Surrogate-model predictions

crystal	theory	remark	result
P42/mnm MoO2(101) on P21/c Sr2B2O5(101)	surrogate r2SCAN+rVV10	this method failed a lab check: work of separation	work of separation per unit area 1.1 J/m²
Pnma Co2Si(101) on Pm-3m SrMg(110)	surrogate r2SCAN+rVV10	-	work of separation per unit area 2.58 J/m²
Pnma Ir2Si(100) on Pm-3m Cu3Au(110)	surrogate r2SCAN+rVV10	-	work of separation per unit area 4.09 J/m²
F-43m CdS(110) with an Im-3m Ta(100) overlayer	surrogate r2SCAN+rVV10	this method failed a lab check: work of separation	work of separation per unit area 2.32 J/m²
P43212 Y2Ge2O7(001) on I4/mmm SrO2(001)	surrogate r2SCAN+rVV10	-	work of separation per unit area 0.77 J/m²
P4_32_12 ZnP2(001) with an Ibam SiS2(010) overlayer	surrogate r2SCAN+rVV10	-	work of separation per unit area 0.27 J/m²
Ca(111) on V-ended V3Si(001) (A15 structure)	surrogate r2SCAN+rVV10	this method has passed no lab check, and failed one on pairs that react	interface separation energy 2.12 J/m²
Pm-3m ZrRh3(100) on Fd-3m YPt2(100)	surrogate r2SCAN+rVV10	-	work of separation per unit area 3.95 J/m²